Machine-learning estimates.

Within ML-r²SCAN+rVV10, single-layer SnO contacted by As (0001) is found to have an unrelaxed work of adhesion of 0.22 J m-2. Within ML-r²SCAN+rVV10 with HSE06 band edges, cubic TbN (100) grown on cubic AlSb (100) (remark: 4f levels left out) is found to have a valence band lineup (TbN measured from AlSb) of -0.90 eV. Dy2HfS5(0 0 1) (Pnma) was studied in ML-r²SCAN, where its specific surface energy equals 0.61 J m-2. Within ML-r²SCANh, HgAl2SiSb4 (I-42m) is found to have a static dielectric constant ε0 of 14.2. CuAs10 (P-1) (evaluated at temperature T = 300 K) was studied in ML-r²SCAN, where its κ_lat without phonon-isotope scattering equals 2.67 W/mK. ordered ZnSe0.5S0.5(11-20) (P3m1) was studied in ML-r²SCAN+rVV10, where its specific surface energy equals 0.53 J m-2. Ti2AsO5F3 (P-1) was studied in ML-r²SCAN (remark: without LO-TO splitting), where its highest Γ-point phonon frequency equals 967 cm⁻¹. Within ML-r²SCAN+rVV10, ZrHf2Ge(2 1 0) (P42/n) is found to have a specific surface energy of 2.23 J m-2. Within ML-r²SCAN+rVV10, NaCaLu3HfSe8 (C2/c) (evaluated at temperature T = 300 K) is found to have a κ_lat without phonon-isotope scattering of 2.56 W/mK. Within ML-r²SCAN, largely disordered ReY/a-SiO2 (remark: a learned potential made the glass) is found to have an unrelaxed W_sep of 3.59 J m-2. Sb2O2S (Pnma) was studied in ML-r²SCAN+D4, where its rigidity modulus equals 17.3 GPa. Within ML-r²SCAN+U, Ba7CdMn3Ti5O24 (Cm) is found to have a predicted energy gap of 1.71 eV.